Machine-learning estimates, not calculations

[surrogate HSE06] zinc-blende GaAs in F-43m, O substituting for As immediately neighbouring W on the Ga sublattice (remark: shallow levels aren't counted): location of ε(+1/0) above the valence band edge = 0.74 eV
[surrogate HSE06] 4H-SiC in P63mc, interstitial C immediately neighbouring interstitial Na: complex binding energy with E_F at the valence band's top = -0.74 eV
[ML-predicted HSE06] monoclinic HfO2, F_O-Li_i pair: binding energy, neutral complex from neutral partners = 0.73 eV
[ML-estimated HSE06] monoclinic ZrO2, one Co atom in an interstitial position as a nearest neighbour of substitutional Y on the Zr site: binding energy at E_F = mid-gap = 0.59 eV
[ML-predicted HSE06] θ-Al2O3, substitutional W on the Al site next to N occupying one O site (remark: shallow levels aren't counted): -1/-2 level, VBM-referenced = 6.55 eV
[ML-HSE06] wurtzite ZnO in P63mc, extra, interstitial Cu atom beside Mo in place of one Zn atom (remark: shallow levels aren't counted): +3/+2 level relative to the VBM = 1.25 eV
[ML-estimated HSE06] wurtzite GaN in P63mc, Mo on Ga's site next to interstitial N: complex binding energy for total charge +3 = -0.39 eV
[surrogate HSE06] cubic Y2O3 in Ia-3, Mn_i defect next to an extra Mn atom between lattice sites: pair binding energy at total charge -2 = 0.18 eV
[surrogate HSE06] HfZrO4 in Pc, empty Hf lattice site paired with substitutional Al on the Hf site at nearest-neighbour distance, an ordered alloy: binding energy (positive if they attract) (Al_Hf(0) + v_Hf(0) → Al_Hf–v_Hf(0)) = 1.15 eV
[surrogate HSE06] bixbyite In2O3, nearest-neighbour configuration of interstitial O and an interstitial Cu atom (remark: shallow levels aren't counted): ε(+3/+2) above the valence band maximum = 0.35 eV
[ML-HSE06] wurtzite AlN in P63mc, 1NN complex of substitutional Ga on the N site with Mg substituting for Al (remark: shallow levels aren't counted): transition level below conduction band (+1/0) = 3.39 eV